None of the values below was calculated or measured; each is a machine-learned estimate of what the named method would yield. Some random noise has been added.

For the first-neighbour pair formed by Ca at a site normally held by W and one Li atom in place of a host W atom in bulk 2H-WS2, the neutral-state binding energy at the ML-HSE06 level of theory is about 0.5 eV.
The neutral-pair binding energy obtained with ML-HSE06 for a defect pair in WS2 (P63/mmc) with one Sc atom in an interstitial position next to the Li_W substitutional defect is 3.8 eV.
Using ML-HSE06, we find that the pair binding energy for the Li_i defect with the As_S substitutional defect as its nearest neighbour in bulk 2H-WS2 (remark: all defects neutral) is 1.37 eV.
Here the binding energy (neutral pair relative to its separate neutral parts, positive if bound) for zinc-blende GaAs containing interstitial Au and substitutional Cd on the Ga site as nearest neighbours is given by ML-HSE06 as 0.6 eV.
Next is the 1NN complex of an extra S atom between lattice sites with S occupying one N site in BN (P63/mmc), where ML-HSE06 puts the neutral-pair binding energy at about 5.05 eV.
With exchange and correlation described by ML-HSE06, the neutral-pair binding energy (positive when the pair is more stable than its separate neutral parts) for a single Mn interstitial and an extra Cl atom between lattice sites in adjacent positions in the ZnTe lattice is about 1.91 eV.
For Ru at an interstitial site and Mo occupying one Ti site side by side in rutile TiO2 (remark: all defects neutral), the ML-HSE06 defect-pair binding energy is 1.8 eV.
